compound & symmetry & functional & modulus of rigidity [GPa] \\
\hline
GaBiF6 & R-3 & ML-r²SCAN+U & 20.9 \\
Nb5SeN & P-3m1 & ML-r²SCAN & 74 \\
YAgSn & P63mc & ML-r²SCAN & 46.1 \\
Na3Pd4H9 & R-3m & ML-r²SCAN & 26.2 \\